Approximate values from a learned model for known or invented materials (not simulated directly).

Compound  Method  Remark  Formation energy [eV/atom]
Ta53B47 glass  ML-r2SCAN meta-GGA  a learned potential made the glass  -0.37
Si0.92Ti0.08O0.528N0.981 glass  ML-r2SCAN+rVV10  a learned potential made the glass  -1.69
45.9Nb2O5-49.6SiO2-4.5B2O3 glass (mol%)  ML-r2SCAN+rVV10  a learned potential made the glass  -2.85
51.9HfO2-25.2Y2O3-23Nb2O5 glass (mol%)  ML-r2SCAN+rVV10  a learned potential made the glass  -3.51